P-6m2 WC(11-20) on Pnnm OsSb2(101), fit 2 by ML-r2SCAN+rVV10 (remark: this method failed a lab check) => ideal work of separation (W_sep) 3.2 J m⁻²
indium phosphide (InP) in F-43m, cubic, oxygen substitutional on phosphorus by ML-r2SCAN+rVV10 with HSE06 band edges (remark: further charges may be stable) => (+/0) charge transition level above the VBM 1.1 eV
a-SiO2/a-HfO2 interface with YO_x interlayer by ML-r²SCAN (remark: a learned potential made the glass; this method failed a lab check; the HfO2 is largely crystalline) => Vt shift -0.39 V
Ti3Ru on amorphous SiO2 by ML-r²SCAN (remark: a learned potential made the glass) => work of separation W_sep without relaxation 3.0 J m⁻²
Nb2Mo6O in Fm-3m, cubic, (311) face by ML-r²SCAN => surface energy 2.8 J m⁻²
VNaI3 in Pnma, orthorhombic, neutral vacant iodine site, I-rich chemical potentials by ML-r²SCAN => defect formation enthalpy ΔHf 3.2 eV
P-3m1 Ge2Sb2Te5(0001) on Fm-3m PbS(100) by ML-r2SCAN+rVV10 with HSE06 band edges => Ev(Ge2Sb2Te5) - Ev(PbS) -0.2 eV
Ba4Al6O13 in P63mc, interstitial Al by ML-DD-RSH-CAM (remark: further charges may be stable) => (+/0) charge transition level above the VBM 6.4 eV
V–AlGaN2(0001) interface by ML-r2SCAN with HSE06 band edges (remark: this method failed a lab check) => Schottky barrier height for electrons 0.9 eV
GaZrGe in Cmcm, orthorhombic by ML-r²SCAN => G 74 GPa
potassium erbium tungstate (KErW2O8) in C2/c, monoclinic, (010) face, from the bulk band edges by ML-r²SCAN (remark: 4f levels left out) => valence band maximum below the vacuum level 6.2 eV
glassy (MgO)0.721(Al2O3)0.163(TiO2)0.07(SiO2)0.047 by ML-r²SCAN (remark: a learned potential made the glass) => form. energy -2.9 eV per atom
MoMgRbF6 in Imma, orthorhombic by ML-r2SCAN+U => valence-band hole effective mass 8 m_e
amorphous Zr0.8Ti0.2O2 on Ga2AsSb by ML-r2SCAN with hybrid band edges (remark: a learned potential made the glass; this method failed a lab check) => conduction band offset (Zr0.8Ti0.2O2 relative to Ga2AsSb) 1.7 eV
Tb–c-BN(001) interface by ML-r²SCAN => interfacial energy 1.0 J m⁻²
K3InCuP2Rh3S13 in P-1, triclinic, neutral vacant copper site, Cu-rich chemical potentials by ML-r2SCAN+rVV10 => defect formation enthalpy ΔHf 1.2 eV